The following values are all machine-learning estimates of the named functional's results, rather than calculations or measurements. Some random noise has been added.

The ML-estimated HSE06 value of the pairing energy (neutral pair from neutral constituents, energy cost of separating the pair) for Sc on Ce's site next to interstitial Nb in ceria (CeO2) (Fm-3m) is about 1.8 eV.
The value we adopt for the ML-estimated HSE06 pair binding energy of tin on the W sublattice and substitutional selenium on the S site on neighbouring sites in monolayer WS₂ (remark: all defects neutral) is 0.7 eV.
The ML-estimated HSE06 value of the binding energy of the complex (energy cost of separating the pair) for neutral pair from neutral constituents for a Bi–Na defect pair (Bi_O–Na_i) in rutile tin dioxide is 0.59 eV.
We consider a defect pair in monolayer WS₂ with sodium occupying one W site next to an extra aluminum atom on the monolayer, for which the ML-estimated HSE06 neutral-state binding energy is 2.62 eV.
Going by ML-estimated HSE06, the pair binding energy (neutral pair from neutral constituents, energy cost of separating the pair) for the iron-vacancy pair (Fe_i–Vac_O) in cuprite copper(I) oxide should be about 0.78 eV.
For a vacancy of S next to interstitial Mn in 2H-WS2 (P63/mmc), the ML-estimated HSE06 E<sub>b</sub> for neutral pair from neutral constituents (isolated defects minus complex) is 1.35 eV.
Property: binding energy (positive if they attract) (between neutral defects); system: a cadmium monovacancy complexed with a cobalt interstitial in cubic CdTe; ML-estimated HSE06 value: 2.9 eV.
In the ML-estimated HSE06 description of the nitrogen-scandium pair (N(O)–Sc(i)) in theta-Al2O3, the pair binding energy (energy cost of separating the pair) for neutral defects is 5.0 eV.
For reference, the ML-estimated HSE06 E_bind (neutral defects, energy cost of separating the pair) for P substituting for N paired with interstitial Na in wurtzite gallium nitride is 1.1 eV.
Evaluating the pair binding energy for neutral pair from neutral constituents (isolated defects minus complex) for an antimony-for-carbon substitution neighboring a tellurium-for-carbon substitution in 3C-SiC with ML-estimated HSE06 gives -0.1 eV.
The ML-estimated HSE06 data give the association energy (positive = bound) for neutral pair from neutral constituents for Se on As's site next to interstitial W in cubic BAs (F-43m) as 0.2 eV.
The ML-estimated HSE06 value of the association energy (neutral defects, positive if bound) for Be on Y's site next to interstitial Ta in cubic Y2O3 (Ia-3) is 6.9 eV.
